Compound & Space group & Theory & Bare conduction-electron plasma energy Ep [eV] \\
\hline
YCuAl2 & R-3m & ML-DFT-r2SCAN & 3.85 \\
Zr6Os7Si16 & Fm-3m & ML-DFT-r2SCAN & 2.03 \\
Y2HfMnSi2 & P-4m2 & ML-DFT-r2SCAN & 2.26 \\
SrAuBi3 & Pmn21 & ML-r²SCAN+rVV10 & 3.29 \\
RhCr2Te4 & C2/m & ML-DFT-r2SCAN & 2.54 \\
LaMg2In4Al & R-3m & ML-DFT-r2SCAN & 5.22 \\
SrZnIn & P4mm & ML-DFT-r2SCAN & 4.44 \\
CuAg2Sn & P4/mmm & ML-DFT-r2SCAN & 7.73 \\
CaMoZn2 & P2_1/m & ML-DFT-r2SCAN & 3.06 \\
V12Cu3Mo9P2W & P4/mmm & ML-DFT-r2SCAN & 3.54 \\
Sc2ZrC & P63/mmc & ML-DFT-r2SCAN & 2.27 \\
ZrCoSi2IrPd & P-3m1 & ML-DFT-r2SCAN & 3.80 \\